According to ML-r2SCAN, InLa₂O₆Rh [P2₁/c, No. 14] has a phonon free energy at 50 K of 55.8 meV per atom.
At the ML-r²SCAN with HSE06 band edges level, Pd2Si on AlGaN2(0001) (remark: this method failed a lab check) shows a hole barrier height of 2.26 eV.
According to ML-r2SCAN, Al₁₂Zn [P6₃/m, No. 176] has a mean imaginary dielectric constant ε₂ due to interband transitions at wavelengths of 800 to 2500 nm of 93.1.
At the ML-r2SCAN level, iron tetraphosphide [P2₁/c, No. 14] (for T = 300 K) shows a constant-volume heat capacity of 2.29 MJ/(m³ K).